1. YbPu(BO<sub>3</sub>)<sub>2</sub> (R-3): ML-HSE06 estimated band gap 1.41 eV
2. YMgTe (R-3): ML-HSE06 estimated band gap 0.00 eV
3. Na<sub>2</sub>GaSeTe<sub>4</sub> (P2/m): ML-HSE06 estimated band gap 0.00 eV
4. C<sub>3</sub>H<sub>8</sub>NNaO<sub>6</sub>S (C2/c): ML-HSE06 estimated band gap 6.94 eV
5. C<sub>9</sub>H<sub>13</sub>N<sub>5</sub>O<sub>5</sub> (P2<sub>1</sub>): ML-HSE06 estimated band gap 4.42 eV
6. Li<sub>5</sub>Mn<sub>7</sub>O<sub>16</sub> (R-3m): ML-HSE06 estimated band gap 1.61 eV
7. BeZrN<sub>2</sub> (Pna2<sub>1</sub>): ML-HSE06 estimated band gap 3.54 eV
8. Na<sub>2</sub>Sr<sub>3</sub>C<sub>6</sub>N (I4/mmm): ML-HSE06 estimated band gap 0.00 eV
9. Sr<sub>9</sub>As<sub>4</sub>Sb<sub>2</sub>O<sub>24</sub> (P-3m1): ML-HSE06 estimated band gap 3.47 eV
10. V22Cu9Ni3S35 (P63mc): ML-HSE06 estimated band gap 0.73 eV
11. Mn<sub>3</sub>Te<sub>2</sub>Se<sub>2</sub> (C2/m): ML-HSE06 estimated band gap 0.00 eV
12. Li<sub>3</sub>Ga<sub>9</sub>Mo<sub>2</sub>F (C2/m): ML-HSE06 estimated band gap 0.00 eV
13. KAlCd5Ga2Te10 (Cmce): ML-HSE06 estimated band gap 1.81 eV
14. HfMo<sub>2</sub>N<sub>4</sub> (Pmc2<sub>1</sub>): ML-HSE06 estimated band gap 0.34 eV
15. Sc<sub>2</sub>CuSb<sub>2</sub>P (R-3m): ML-HSE06 estimated band gap 0.00 eV
16. Ca<sub>3</sub>SnSb<sub>2</sub>O<sub>9</sub> (P-3m1): ML-HSE06 estimated band gap 0.00 eV
17. CoMn<sub>2</sub>FeN (P4/mmm): ML-HSE06 estimated band gap 0.00 eV
18. Ni<sub>5</sub>Cl<sub>9</sub> (R-3c): ML-HSE06 estimated band gap 2.76 eV
19. CaThI<sub>6</sub> (P-31c): ML-DD-r2SCANH with spin-orbit coupling estimated band gap 4.55 eV
20. ScMnNO (Pmmn): ML-HSE06 estimated band gap 1.63 eV
21. LiIn<sub>2</sub>AsS<sub>2</sub> (I-4m2): ML-HSEsol estimated band gap 1.50 eV
22. CaCr3Cu3Hg2Te4S5 (Cm): ML-HSE06+D3 estimated band gap 0.08 eV
23. Ca<sub>4</sub>SnS<sub>5</sub> (R-3m): ML-HSE06 estimated band gap 2.09 eV
24. KSi<sub>2</sub>N<sub>3</sub> (C2): ML-DD-RSH-CAM with spin-orbit coupling estimated band gap 5.91 eV